These notes report only estimates from a machine-learned model of what the named methods would give, not calculations or measurements. Some random noise has been added.

For a system consisting of one vanadium atom in an interstitial position attached to a monovacancy with three As substituted in its first shell in diamond-cubic Ge (Fd3̄m, No. 227) (remark: all defects neutral), the estimated HSE06 binding energy of the added interstitial is about 2.9 eV.
The pair binding energy (neutral defects, energy cost of separating the pair) that estimated HSE06 assigns to a pair made of substitutional molybdenum and a lithium interstitial defect in diamond cubic silicon is 1.6 eV.
Density functional theory with estimated HSE06 puts the binding energy (positive if they attract) (between neutral defects) for cobalt on the silicon site paired with an interstitial carbon atom in zinc-blende Si0.5Ge0.5 (an ordered alloy) at 1.7 eV.
The estimated HSE06 value of the vacancy-dopant cluster binding energy (amount by which the neutral cluster lies below all its isolated neutral parts) for a dopant-vacancy complex of composition AlMgV in diamond-cubic germanium (Fd-3m) is about 2.36 eV.
